Calculated results with some random noise added

According to approximate HSE06, the oxygen vacancy beside substitutional nitrogen on the oxygen sublattice in polar orthorhombic HfO2 (space group Pca21) (remark: a level of N_O–v_O may be missing) has a E(0/-1) − E_VBM of 4.37 eV.